Neural-network predictions for possibly hypothetical materials (not simulated directly).

Within an ML model of a dielectric-dependent hybrid + spin-orbit coupling, the BaHf₀.₂₅Sn₀.₇₅O₃/BaHf₀.₇₅Sn₀.₂₅O₃ interface grown on BaSnO₃(001) (remark: this method failed a lab check) is found to have a band offset CBM(second layer) − CBM(first layer) of 1.82 eV.

Within ML-DFT (r2SCAN), ThSnN (space group P4/nmm) is found to have a plasma frequency of 4.94 eV.

the AlGaN (Al fraction 0.1875)/In₀.₀₆₂₅Al₀.₈₁₂₅Ga₀.₁₂₅N interface grown on GaN(0001) was studied in ML-HSE06 + spin-orbit coupling (remark: this method failed a lab check), where its band offset VBM(first layer) − VBM(second layer) equals 0.32 eV.

Sr₈Ge₉As₃Pt₄ (space group P6̄m2) was studied in ML-DFT (r2SCAN), where its shear modulus G equals 33.4 GPa.

Within ML-r2SCAN+U, Sr₃LaCr₃P₂O₁₅ (space group Amm2) is found to have a shear modulus G of 73 GPa.

Within ML-r2SCAN with HSE06's shift, a-Si₀.₇Al₀.₃O₀.₅₈₆N₀.₈₄₃ (remark: a learned potential made the glass; this method failed a lab check) is found to have a predicted Tauc gap of 5.02 eV.

the CuGa₄CoTe₈ (010) surface (space group P1) (from the bulk band edges) was studied in ML-r2SCAN+rVV10, where its VBM depth below vacuum equals 5.03 eV.

Within ML-hybrid DFT (HSE06), TlYO3 (space group R-3c) is found to have an optical permittivity ε_opt of 4.49.

Within ML-DFT (r2SCAN), Tl₃SrBiTe₄ (space group Cm) is found to have an electron effective mass of 0.265 m₀.

GaRh₃O₆ (space group Pc) (temperature: 300) was studied in ML-DFT (r2SCAN), where its Tr(κL)/3 of the isotopically pure material at 300 K (BTE, r2SCAN functional) equals 27.5 W/(m K).

amorphous Zn77Ge20Co3 oxide was studied in ML-DFT (r2SCAN) (remark: a learned potential made the glass), where its static dielectric constant equals 11.7.

Within ML-r2SCAN+rVV10 with HSE06 band edges, P-3m1 Ba3MgNb2O9(10-12) on F-43m VFeSb(110) is found to have a band offset VBM(film) − VBM(substrate) of -3.26 eV.